a-Sn–Si–Se (29 at.% Sn, 52 at.% Si and 19 at.% Se) by ML-r²SCAN (remark: a learned potential made the glass) => ε(0) 19.3